Estimated by a model fitted to DFT

formula & theory & remark & work of separation [J/m²] \\
\hline
cubic Ir(111) grown on tetragonal Zr$_{2}$Si(211) & surrogate r²SCAN+rVV10 & - & 5.16 \\
Fm-3m HfN(100) on I4/mcm W5Si3(110) & surrogate r²SCAN+rVV10 & - & 2.9 \\
C2/m Ni3Sn4(001) on Fm-3m Co2MnGa(111) & surrogate r²SCAN+rVV10 & - & 3.43 \\
cubic AlSb(111)B grown on cubic BaF$_{2}$(111) & surrogate r²SCAN+rVV10 & - & 0.64 \\
NaCl-type LaBi(100) grown on orthorhombic AuSn$_{4}$(001) & surrogate r²SCAN+rVV10 & - & 0.95 \\
cubic NbN(100) grown on cubic AlSb(110) & surrogate r²SCAN+rVV10 & this method failed a lab check: work of separation & 0.96 \\
tetragonal YSi$_{2}$(103) grown on hexagonal TaB$_{2}$(0001) & surrogate r²SCAN+rVV10 & - & 3.72 \\
hexagonal Zr$_{5}$Si$_{3}$(10$\bar{1}$0) grown on tetragonal Cr$_{5}$B$_{3}$(101) & surrogate r²SCAN+rVV10 & - & 4.64 \\
orthorhombic SrSi$_{6}$N$_{8}$(100) grown on trigonal Li$_{2}$ZrF$_{6}$(10$\bar{1}$0) & surrogate r²SCAN+rVV10 & - & 1.6 \\
Fm-3m LaMg3(110) on Im-3m W(100) & surrogate r²SCAN+rVV10 & - & 3.29 \\
tetragonal TiAlN$_{2}$(001) [rock salt (100)] grown on C-type Dy$_{2}$O$_{3}$(110) & surrogate r²SCAN+rVV10 & this method failed a lab check: work of separation & 1.98 \\
Na(110) on BN(110) (zinc blende structure) & surrogate r²SCAN+rVV10 & this method failed its lab check & 1.15 \\